Estimates from a network trained on simulations

## Ag (space group P63/mmc), dilute La solute
ML-r2SCAN meta-GGA results
ΔH_sol (elemental solute reference): -0.05 eV